Estimates, from a fitted model

# ML-estimated bandgap [eV]; ML-estimated melting point [K]
Eu$_{0.85}$Tm$_{0.15}$VO$_{4}$ (europium thulium vanadium oxide): 3.29 1852
KRb3ZnCl6: 6.39 790
Tl$_{0.9}$Bi$_{0.9}$Sn$_{0.1}$Se$_{2}$ (thallium bismuth tin selenide): 0.33 995
Al1 Mn1 O5 P1: 5.54 1458
Ga4 Pt6 Se25 Sn4: 1.11 1049
Ir2.7Ti0.3I8: 1.13 782
SrAsSe3: 1.73 973
K$_{0.95}$Cs$_{0.05}$InSn$_{2}$S$_{6}$: 2.25 1045